| Crystal | Space group | Method | Interband ε_2 at 5 eV |
|---|---|---|---|
| Pt2PdSi3 | P6/mmm | ML-r²SCAN | 9.1 |
| CeLa3N4 | Pm-3m, #221 | ML-r²SCAN | 6.25 |
| Ca4Ag2Ge | R-3m | ML-r²SCAN | 3.58 |
| Ga2NiZn6 | Pbcn, #60 | ML-r²SCAN | 4.72 |
| As4La3Y | Cmmm, #65 | ML-r²SCAN+rVV10 | 8.9 |
| Ba2NiPd3As4 | P-4m2 | ML-r²SCAN | 7.59 |
| Cl3Eu2O | C2/m, #12 | ML-r²SCAN | 1.19 |
| ScPdAuZn | F-43m | ML-r²SCAN | 8.38 |
| AgAl12CuGaLa | Cmmm, #65 | ML-r²SCAN | 3.64 |
| MoScTl6 | I4/mmm, #139 | ML-r²SCAN | 5.18 |
| Al2N9SnZr12 | Pmm2, #25 | ML-r²SCAN | 6.90 |
| Al2InPd5 | I4/mmm, #139 | ML-r²SCAN | 5.92 |
| Sn7Y3Zn4 | C2/m, #12 | ML-r²SCAN | 5.89 |
| SrZrP2 | R3m | ML-r²SCAN | 8.8 |
| Ga6RhO8 | Fm-3m | ML-r²SCAN | 1.91 |
| Zr4Ti9Mn5B4C6 | P-4m2 | ML-r²SCAN | 10.4 |